| Formula | Symmetry | Theory | Energy by which the lowest direct gap exceeds the band gap with the DD-r2SCANH functional [eV] |
|---|---|---|---|
| cubic TiP2O7 | #205 | ML-DD-r2SCANH | 0.014 |